| Crystal | Symmetry | Theory | Result |
|---|---|---|---|
| C₉H₁₆N₂S₃ | P1̄ | ML-r2SCAN+rVV10 | hole mass 7.2 m0 |
| Zn4NiIrCu2 | P63/mcm | ML-DFT (r2SCAN) | estimated band gap 0.00 eV |